Approximate values from a learned model for possibly hypothetical materials:

Sr₈Si₃Ge₉O₃₂ in Cmc2₁, no. 36 by ML-DFT-HSE06 -> estimated least direct gap 4.5 eV
Gd₁₁YAl₂₀O₄₈ in F222, no. 22 by ML-DFT-HSE06 -> estimated least direct gap 6.0 eV
DyCo(CN)6 in P63/mmc by ML-DFT-r2SCAN (remark: 4f levels left out) -> estimated least direct gap 4.9 eV
Er(OH)Se in Pnma by ML-DFT-HSE06 (remark: 4f levels left out) -> estimated least direct gap 3.5 eV
Hf₂ZrTi₂RuO₁₂ in Cmm2, no. 35 by ML-DFT-HSE06 -> estimated least direct gap 2.4 eV
Sr₄CrTiO₈ in Cmmm, no. 65 by ML-r2SCAN+U -> estimated least direct gap 0.8 eV
SmGaO₃ in P6₃cm, no. 185 by ML-DFT-HSE06 (remark: 4f levels left out) -> estimated least direct gap 4.7 eV
K₃V₃B₃N₁₀F₄ in P2₁/c, no. 14 by ML-r2SCAN+rVV10 -> estimated least direct gap 0.5 eV
V3O3Cl2F in I4/m by ML-r2SCAN+U -> estimated least direct gap 1.1 eV
LiAlC in R3̄m, no. 166 by ML-DFT-HSE06 -> estimated least direct gap 2.9 eV
C2H8Li2P8O8 in C2/c by ML-r2SCAN+rVV10 -> estimated least direct gap 3.8 eV
LaTeF in P4/nmm, no. 129 by ML-HSE06+D3 -> estimated least direct gap 1.3 eV
In₃Te₃As₃P in P1, no. 1 by ML-r2SCAN+rVV10 -> estimated least direct gap 0.6 eV
RbBeScCl₆ in P3̄1c, no. 163 by ML-r2SCAN+rVV10 -> estimated least direct gap 4.3 eV
ZnAl2GeAs4 in I-42m by ML-DFT-r2SCAN -> estimated least direct gap 1.3 eV
CaSi4O9 in C2 by ML-DFT-HSE06 -> estimated least direct gap 6.9 eV